Surrogate-model predictions for possibly hypothetical materials (not calculations):

YAu2Ga (Cmcm) by ML-r2SCAN -> plasma frequency 4.62 eV
NaNbO3–AgSbO3 heterointerface, (001) orientation, at the in-plane lattice constant of LSAT by an ML model of a dielectric-dependent hybrid + SOC (remark: this method failed a lab check) -> electron barrier from the first layer into the second -1.68 eV